Approximate values from a learned model for possibly hypothetical materials:

ML-r²SCAN+U run on SrYCr2O8 (F222) finished: B0 = 103 GPa
ML-r²SCAN run on rhombohedral GaTi₂C (R3m) finished: B0 = 151 GPa
ML-r²SCAN run on tetragonal Nb₃HfC₃N (P4mm) finished: B0 = 296 GPa
ML-r²SCAN run on rhombohedral MoV₃Nb₂ (R-3m) finished: B0 = 208 GPa
ML-r²SCAN run on tetragonal Hf₃B (P4₂/n) finished: B0 = 137 GPa
ML-r²SCAN run on Mo15Ir2Pd3C20 (P3m1) finished: B0 = 339 GPa
ML-r²SCAN run on hexagonal Sn₂Cu₂Ga₂MgY₁₅ (P-6m2) finished: B0 = 55 GPa
ML-r²SCAN run on rhombohedral Bi₃V₄Be₆PO₂₃ (R3) finished: B0 = 84 GPa
ML-r²SCAN+D4 run on monoclinic Sc₃Po₂Te₄S₃ (P2₁/m) finished: B0 = 27.8 GPa
ML-r²SCAN run on triclinic LiSb₃ (P1) finished: B0 = 20.1 GPa
ML-r²SCAN run on cubic ZnNiNb₆ (Pm-3) finished: B0 = 177 GPa
ML-r²SCAN+rVV10 run on TlZn3TiTa3O14 (P21/c) finished: B0 = 192 GPa
ML-r²SCAN+rVV10 run on monoclinic Bi₅In₄Be₃S₂ (Pm) finished: B0 = 42.4 GPa
ML-GGA-PBEsol run on monoclinic IrYCa₂O₆ (P2₁/c) finished: B0 = 155 GPa
ML-r²SCAN+rVV10 run on monoclinic ZnHfPN₃ (Cc) finished: B0 = 169 GPa
ML-r²SCAN run on Al2GePbAs2O12 (Cmm2) finished: B0 = 225 GPa
ML-r²SCAN run on Hf4PdInN2 (P-3m1) finished: B0 = 172 GPa
ML-r²SCAN+U run on monoclinic LaH₂V₃O₁₀ (P2₁/c) finished: B0 = 51.6 GPa
ML-r²SCAN run on monoclinic NiCaF₆ (C2/m) finished: B0 = 40.7 GPa
ML-r²SCAN run on LaAgZnAl (F-43m) finished: B0 = 74 GPa
ML-r²SCAN+rVV10 run on hexagonal SnAlBa₂N (P6/mmm) finished: B0 = 43.4 GPa
ML-r²SCAN run on LaPdPtSi (P1) finished: B0 = 119 GPa
ML-r²SCAN run on LaYPd2Ge4 (Pm) finished: B0 = 99 GPa
ML-r²SCAN run on trigonal Y₇Si₁₄Sn₂Pd₁₃Au₄ (P3) finished: B0 = 132 GPa
ML-r²SCAN run on Au6InSn (I4/mmm) finished: B0 = 115 GPa
ML-r²SCAN run on In2HfCu2Al5 (P4/mmm) finished: B0 = 95 GPa
ML-r²SCAN run on triclinic W₇HfY₇SiO₃₂ (P1) finished: B0 = 158 GPa
ML-r²SCAN run on trigonal Ni₃Sc₅As₅P₂Se (P3m1) finished: B0 = 106 GPa
ML-r²SCAN+U run on monoclinic MoFeCa₃O₇ (Cm) finished: B0 = 130 GPa
ML-r²SCAN run on tetragonal In₂Pd₈Te (P4/mmm) finished: B0 = 148 GPa
ML-r²SCAN run on SrNi4As3 (P4/mmm) finished: B0 = 89 GPa
ML-r²SCAN+U run on monoclinic Os₃Mn₂La₃O₁₄ (C2) finished: B0 = 161 GPa